ML-DFT (r2SCAN) predicts that Tc3Ti on amorphous HfO2 (remark: a learned potential made the glass) has a work of separation with slabs frozen at the interface geometry of 3.01 J m-2.

ML-r²SCAN with HSE06's shift gives amorphous Ge58S34Te8 (remark: a learned potential made the glass; this method failed a lab check) an estimated Tauc bandgap Eg of 0.54 eV.

ML-DFT (r2SCAN) predicts that InS (R-3m) has an E_f of -0.69 eV per atom.

ML-r²SCAN+rVV10 with HSE06 band edges predicts that the A15 Nb3Te(110)/cubic CaTe(100) interface (remark: this method failed a lab check) has an n-type barrier height of 0.32 eV.